Estimates, from a fitted model

The ML-estimated longitudinal sound velocity shown by Y0.95Si1.67N0.05 is 6.0 km/s.